| Compound | Method | Remark | Separation energy per unit area [J/m2] |
|---|---|---|---|
| double-layer MoCdTeO6 | ML-r2SCAN+rVV10 | this method failed a lab check | 0.55 |
| double-layer YCBr | ML-r2SCAN+rVV10 | this method failed a lab check | 0.23 |
| double-layer TiMnTeO6 | ML-r2SCAN+rVV10 | this method failed a lab check | 0.45 |
| double-layer CrI3 | ML-r2SCAN+rVV10 | this method failed a lab check | 0.21 |
| bilayer Nb2LiSe4 | ML-r2SCAN+rVV10 | this method failed a lab check | 0.38 |
| double-layer MnSe2 | ML-r2SCAN+rVV10 | this method failed a lab check | 0.32 |
| double-layer RuSSe | ML-r2SCAN+rVV10 | this method failed a lab check | 0.44 |
| double-layer LaHBr2 | ML-r2SCAN+rVV10 | this method failed a lab check | 0.21 |
| double-layer SiP | ML-r2SCAN+rVV10 | this method failed a lab check | 0.25 |
| double-layer CuCl2 | ML-r2SCAN+rVV10 | this method failed a lab check | 0.21 |
| double-layer LiSbO2 | ML-r2SCAN+rVV10 | this method failed a lab check | 0.28 |
| double-layer PtSeO3 | ML-r2SCAN+rVV10 | this method failed a lab check | 0.42 |